Estimates for ideal, clean interfaces

Q: What does ML-estimated r2SCAN+rVV10 give for rhombohedral PdCoO2(01-15) covered by hexagonal Ru(10-11)?
A: The work of separation is 3.26 J/m².

Q: What does ML-estimated r2SCAN+rVV10 give for cubic CsAu(110) covered by SiC(110) [F-43m]?
A: The work of separation is 1.2 J/m².